ML estimates for real and hypothetical materials (not simulated directly):

monoclinic Os3CoZn8Hf (space group P2/c) was studied in ML-r2SCAN, where its modulus of rigidity equals 67 GPa. Within ML-r2SCAN, rhombohedral Cu6MgTe7 (space group R-3) is found to have a modulus of rigidity of 14 GPa.